## HgWAs2Se2 (P3m1, No. 156)
ML-r2SCAN+rVV10 results
G: 21.2 GPa

## LuCdAsSe (Pnma)
ML-r2SCAN+rVV10 results
formation enthalpy: -1.18 eV/atom